Estimated by a model fitted to DFT

Formula & Method & Remark & W_sep [J m-2] \\
\hline
Cmcm ScSi(010) on F-43m CuBr(110) & estimated r2SCAN+rVV10 & this method failed a lab check: work of separation & 1.42 \\
silver chloride (100) (Fm-3m) covered by tungsten carbide (10-10) (P-6m2) & estimated r2SCAN+rVV10 & this method failed a lab check: work of separation & 1.06 \\